Properties predicted by machine learning for materials that may not exist (not first-principles results)

With ML-r2SCAN+rVV10, we obtain for paired Pt-on-Ir and Ir-on-Pt antisites in rhombohedral Th<sub>8</sub>Pt<sub>3</sub>IrSe<sub>4</sub> in R-3m, no. 166 (charge: 0) an antisite pair formation energy (nearby sites) of 0.0 eV.
With ML-r²SCAN, we obtain for orthorhombic GdNb<sub>7</sub>O<sub>19</sub> in Pnc2, no. 30 an average linear thermal expansion coefficient at 300 K of 6 ×10⁻⁶ K⁻¹.
Calculations on fcc copper(100)/monoclinic lanthanum niobate (110) with ML-r2SCAN+rVV10 with HSE06 band edges (remark: this method failed a lab check) yield a Schottky barrier Φ<sub>n</sub> of 2.2 eV.
Calculations on phosphorus dissolved at low concentration in cubic Ag in Fm-3m, no. 225 with ML-r²SCAN yield a solution energy E<sub>sol</sub> (elemental solute reference) of 0.8 eV.
Calculations on AgMo in contact with a-ZrO<sub>2</sub> with ML-r²SCAN (remark: a learned potential made the glass; this method failed a lab check) yield a metal gate effective work function of 3.9 eV.
Calculations on the orthorhombic Be<sub>7</sub>AlAsTe<sub>7</sub> (013) surface in Pmm2, no. 25 with ML-r²SCAN yield a surface formation energy of 0.5 J/m2.
With ML-r2SCAN+rVV10, we obtain for monoclinic KPbBiS<sub>3</sub> in P2<sub>1</sub>/m, no. 11 a formation energy per atom of -0.8 eV/atom.
With ML-r²SCAN, we obtain for Ta and Mg on each other's sites in Mg5TaN4 in P2/m (charge: 0) an antisite pair formation energy (nearby sites) of 1.5 eV.
With an ML model of a dielectric-dependent hybrid with spin–orbit coupling, we obtain for β-AlGaO<sub>3</sub>/β-In<sub>0.5</sub>Ga<sub>1.5</sub>O<sub>3</sub> on β-Al<sub>0.75</sub>In<sub>0.5</sub>Ga<sub>0.75</sub>O<sub>3</sub>(−201) (remark: this method failed a lab check) a valence band lineup (β-AlGaO<sub>3</sub> measured from β-In<sub>0.5</sub>Ga<sub>1.5</sub>O<sub>3</sub>) of -0.4 eV.
Calculations on L21 TbAg2In(211) with ML-r²SCAN yield a surface formation energy of 1.2 J/m2.
With ML-HSE, we obtain for a Li dopant on a Mg site in orthorhombic LaMgVO<sub>4</sub> in Cmcm, no. 63 (remark: further charges may be stable) an acceptor level (0/1−) above E<sub>v</sub> of 0.5 eV.
Calculations on Zr6B in P-31m with ML-r²SCAN yield a formation energy per atom of -0.1 eV/atom.
With ML-r²SCAN, we obtain for orthorhombic Mn<sub>17</sub>Sb<sub>3</sub>Se<sub>4</sub> in Cmm2, no. 35 a formation energy per atom of -0.3 eV/atom.
With ML-HSE, we obtain for triclinic ScSeS in P-1, no. 2 an estimated energy gap of 1.6 eV.
Calculations on the rhombohedral Ir<sub>3</sub>Ti<sub>2</sub> (10-17) surface in R-3m, no. 166 with ML-RPBE yield a RPBE-calculated sulfur adsorption energy ΔE_S* of -2.3 eV.
With ML-r²SCAN, we obtain for the tetragonal NiIr<sub>5</sub>Ge (111) surface in P4/mmm, no. 123 a surface formation energy of 2.1 J/m2.